# Approximate values from a learned model for real and hypothetical materials

1. La2HfN2S2 in I4/mmm, tetragonal: ML-r2SCAN and HSE06 electronic polarisability 21.9 Å³ per formula unit
2. BiGaO2Se in P4mm: ML-DFT-r2SCAN electronic polarisability 13.4 Å³ per formula unit
3. MgZn4Se4Te in Imm2, orthorhombic: ML-DFT-r2SCAN electronic polarisability 36.7 Å³ per formula unit
4. LaSnF7 in P21/c, monoclinic: ML-DFT-HSE06 electronic polarisability 9.7 Å³ per formula unit
5. BaSrCdP2 in C2/c, monoclinic: ML-DFT-HSE06 electronic polarisability 24.5 Å³ per formula unit
6. rubidium fluoroborate in Cmcm, orthorhombic: ML-DFT-HSE06 electronic polarisability 4.59 Å³ per formula unit
7. CaBa2(AsO4)2 in P-1, triclinic: ML-DFT-r2SCAN electronic polarisability 19.7 Å³ per formula unit
8. CsZn2Cr3Cu2Te4Se3 in P-1: ML-DFT-HSE06 electronic polarisability 55.9 Å³ per formula unit
9. Al2CuPtO6 in P-3, trigonal: ML-r2SCAN+U and HSE06 electronic polarisability 13.1 Å³ per formula unit
10. YHf2VO8 in I-42m, tetragonal: ML-DFT-r2SCAN electronic polarisability 19.0 Å³ per formula unit
11. Cs2Na3Dy3Mn3S10 in C2/m, monoclinic: ML-r2SCAN and r2SCAN+rVV10 electronic polarisability 57.6 Å³ per formula unit
12. K2ZrGe3O9 in P63/m: ML-DFT-r2SCAN electronic polarisability 21.5 Å³ per formula unit